In place of calculations or measurements, all entries below give a machine-learned model's estimate of what the named method would yield. Some random noise has been added.

The entry for interstitial H at the a-Ca<sub>0.8</sub>Ge<sub>0.2</sub>O<sub>1.2</sub>/SiGe (100) interface (remark: an idealized interface; a learned potential made the glass) records the ML-estimated r2SCAN meta-GGA energy of segregation (dopant at the optimal interface site minus dopant in the semiconductor) as about -1.4 eV.
Within the ML-estimated r2SCAN meta-GGA approximation, the dopant segregation energy for a single Bi atom replacing Si at the interface of SiGe (110) with an overlayer of Yb (fcc) (remark: an idealized interface) takes the value -1.64 eV.
We report the ML-estimated r2SCAN meta-GGA segregation energy per dopant atom for one B atom in an interstitial position at the interface that Si (100) forms with TiPt<sub>3</sub> (remark: an idealized interface) as about -2.10 eV.
The short answer is that the ML-estimated r2SCAN meta-GGA interface segregation energy for a substitutional Ga atom at the PtIn<sub>2</sub>/Si (111) interface (remark: an idealized interface) is about -0.8 eV.
ML-estimated r2SCAN meta-GGA | the Zr interstitial at an interface site in the NbH<sub>2</sub>/Si (110) stack (remark: an idealized interface) | segregation energy (final minus initial energy as the dopant leaves the semiconductor interior for the best interface site) | -2.90 eV
Note that the ML-estimated r2SCAN meta-GGA segregation energy for substitutional B at the IrGa (relaxed from COD 1523837)/SiGe (110) interface (remark: an idealized interface) is 0.1 eV.
Property: minimum segregation energy (interface minus semiconductor interior, at the most favourable site); system: the Re (hcp)/Ge (110) heterointerface hosting interstitial Al (remark: an idealized interface); ML-estimated r2SCAN meta-GGA value: about -3.1 eV.
The segregation energy (final minus initial energy as the dopant leaves the semiconductor interior for the best interface site) obtained with ML-estimated r2SCAN meta-GGA for an extra Cu atom between lattice sites at the interface between TiC (rock salt) and Si (111) (remark: an idealized interface) is about -1.7 eV.
For reference, the ML-estimated r2SCAN meta-GGA segregation energy (dopant energy at the best interface site minus that inside the semiconductor) for Ga at a site normally held by Si placed at the Y-on-SiGe (100) interface (remark: an idealized interface) is about -1.1 eV.
The value we adopt for the ML-estimated r2SCAN meta-GGA segregation energy of YZn<sub>3</sub> (relaxed from COD 2106397) on Si (110) with one Hf atom in an interstitial position at the interface (remark: an idealized interface) is -2.7 eV.
What does ML-estimated r2SCAN meta-GGA give for the dopant segregation energy (positive if the dopant prefers the semiconductor interior to every interface site) of an interstitial Au atom at the boundary between Si (100) and a film of ScIn<sub>3</sub> (remark: an idealized interface)? -3.1 eV.
Density functional theory with ML-estimated r2SCAN meta-GGA puts the segregation energy (negative when the best interface site is more stable than a site inside the semiconductor) for an interface between a-Zn<sub>0.7</sub>Zr<sub>0.3</sub>O<sub>1.3</sub> and Si (100) containing Sb at a site normally held by Si (remark: an idealized interface; a learned potential made the glass) at -0.1 eV.
Going by ML-estimated r2SCAN meta-GGA, the segregation energy (negative when the best interface site is more stable than a site inside the semiconductor) for substitutional Ge at the plane of contact between YC<sub>2</sub> and Si (110) (remark: an idealized interface) should be about -0.04 eV.
Here the interface segregation energy (lowest-energy interface site minus semiconductor bulk site) for Te occupying one Ge site where Ti meets Ge (110) (remark: an idealized interface) is given by ML-estimated r2SCAN meta-GGA as -2.1 eV.
The value we adopt for the ML-estimated r2SCAN meta-GGA best-site segregation energy (interface minus semiconductor interior) of the Nb<sub>3</sub>Ge/SiGe (110) heterointerface hosting substitutional In (remark: an idealized interface) is about -0.91 eV.
